Estimated by a model fitted to DFT

Crystal; Theory; Work of separation (WoS) [J/m^2]
CrB-type TaB(111)/orthorhombic Ni2Ge(100) interface; estimated r²SCAN+rVV10; 3.89
tetragonal NbPd3(112)/fcc Cu(111) interface; estimated r²SCAN+rVV10; 3.56